Surrogate-model predictions for real and hypothetical materials (not first-principles results):

ML-r²SCAN+rVV10 predicts that Pb7Sb2F20 (C2/m) has an energy of formation of -2.57 eV/atom.